Approximate values from a learned model for possibly hypothetical materials (not simulated directly).

Task: estimate the ML-r2SCAN meta-GGA result for V46PbBi (space group P4/mmm).
Answer: ΔH_f 0.02 eV/atom

Task: estimate the ML-r2SCAN meta-GGA result for K2Zr6O13 (space group C2/m).
Answer: ΔH_f -3.44 eV/atom

Q: What does ML-r2SCAN meta-GGA give for RbZrTi4VGe10As2 (space group P4mm)?
A: The ΔH_f is -0.49 eV/atom.

Q: What does ML-r2SCAN meta-GGA give for Co5ZnAl4 (space group P4/mmm)?
A: The ΔH_f is -0.40 eV/atom.